Estimates, from a fitted model

For each compound: ML-estimated refractive index; ML-estimated E_g [eV]
KLu2Fe3Te2O14: 2.06 2.17
Mg0.0493Sb0.259Te0.755Zn0.9367: 2.99 1.67
NaCaBr3(H2O)2 (Pnma): 1.66 5.82
NaY0.94Rh0.06SiO4: 1.68 4.39
Li3Fe2Ag3F12: 1.60 2.97
Mo0.144Cu1.656Se: 3.22 1.14
tetragonal HgB2C2 (I-42d): 2.91 1.79
Na2Zn2(SeO4)3: 1.68 4.48
O7SbGd3: 2.02 4.71
Cd0.6Mn0.4Te: 2.78 1.89
orthorhombic HGaTiO4 (Pbcm): 2.11 3.59
Co2BiSbO6: 2.21 2.14
Ho2O2Te: 2.56 2.15
Br3Cl2CoRb: 1.92 2.03
monoclinic La0.9LiO2Sc0.1 (P21/c): 2.01 5.41
CsZnF3: 1.51 7.74
CsSc(SeO4)2: 1.66 4.85
Mg0.063Zr0.063Al0.839Ga0.035N: 2.18 5.17
Br6ClCsO6P2: 1.79 3.14
AuPO4: 1.88 2.65
CCl11H4Pb3Pd2: 2.02 2.94
NaBS1.8Mo0.2O8: 1.57 3.17
rhombohedral KIBr2 (R-3m): 1.81 2.23
Ga3ZnSnP5: 3.16 2.00